an ML model of a dielectric-dependent hybrid + SOC gives the interface of BaGe0.25Hf0.75O3 with PbHfO3, coherently strained to (001)-oriented BaHf0.25Ti0.75O3 (remark: this method failed a lab check) a ΔE_v (BaHf0.75Ge0.25O3 relative to PbHfO3) of -1.1 eV.